Neural-network predictions for known or invented materials.

When Ga1 Pt1 Si1 V1 (space group F-43m) is calculated with ML-r2SCAN meta-GGA, the reflectivity for light of wavelength 450 nm is 48.2 %.